# ML estimates for possibly hypothetical materials (not calculations)

Compound & Space group & Functional & Result \\
\hline
TlLaZnS3 & Cmcm & ML-r2SCAN+rVV10 shifted to the HSE06 gap & predicted absorption onset energy minus bandgap 0.266 eV \\
Cu4Mg4Ge2SeS9 & #2 & ML-DFT-r2SCAN & predicted dE_g^dir/d ln V -4.12 eV \\